Estimated by a model fitted to DFT

At the ML-estimated r²SCAN+rVV10 level, Fm-3m Ir(111) on P-31c Ti6O(10-10) shows a W_sep of 5.71 J/m2. According to ML-estimated r²SCAN+rVV10, cubic ThN(111) covered by hexagonal BaAg5(0001) has a W_sep of 2.33 J/m2. At the ML-estimated r²SCAN+rVV10 level, tetragonal Nb5Te4(110) covered by tetragonal Y2BiO2(101) shows a W_sep of 0.79 J/m2. At the ML-estimated r²SCAN+rVV10 level, the Al(111)–baddeleyite-structured HfO2(111) interface (remark: this method failed a lab check: a work of adhesion's change between two substrates) shows a W_sep of 1.15 J/m2. At the ML-estimated r²SCAN+rVV10 level, Nowotny–Juza LiZnP(110) covered by cubic TlBr(110) shows a W_sep of 0.81 J/m2. According to ML-estimated r²SCAN+rVV10, β-ZrMo2O8(20-1) covered by hexagonal Si3N4(0001) has a W_sep of 2.84 J/m2. According to ML-estimated r²SCAN+rVV10, Cmcm YGe(111) on P63/mmc Be(0001) has a W_sep of 2.13 J/m2. According to ML-estimated r²SCAN+rVV10, trigonal Ta2C(10-10) covered by monoclinic Pd5B2(201) has a W_sep of 4.85 J/m2. According to ML-estimated r²SCAN+rVV10, P63/mmc NbSe2(0001) on P-421m BaS3(100) (remark: this method failed a lab check: work of separation) has a W_sep of 0.32 J/m2. At the ML-estimated r²SCAN+rVV10 level, P63/mmc Nb2AlC(0001) on Cmmm CdUO4(010) (remark: this method failed a lab check: work of separation) shows a W_sep of 3 J/m2. According to ML-estimated r²SCAN+rVV10, rhombohedral NaHF2(11-20) covered by hexagonal BeO(11-20) has a W_sep of 0.77 J/m2. According to ML-estimated r²SCAN+rVV10, double perovskite Ca3WO6(010) covered by cubic Ir(110) (remark: this method failed a lab check: work of separation) has a W_sep of 2 J/m2. According to ML-estimated r²SCAN+rVV10, rhombohedral MgPSe3(0001) covered by SiC(111)A [F-43m] has a W_sep of 1.56 J/m2. At the ML-estimated r²SCAN+rVV10 level, hexagonal GaS(0001) covered by monoclinic Ni3Sn4(100) (remark: this method failed a lab check: work of separation) shows a W_sep of 0.97 J/m2. According to ML-estimated r²SCAN+rVV10, P-AuBr(001) covered by inverse perovskite Ti3InN(100) (remark: this method failed a lab check: work of separation) has a W_sep of 1.37 J/m2. According to ML-estimated r²SCAN+rVV10, orthorhombic InGaN2(010) [wurtzite (10-10)] covered by tetragonal MoSi2(101) (remark: this method failed a lab check: work of separation) has a W_sep of 2.55 J/m2.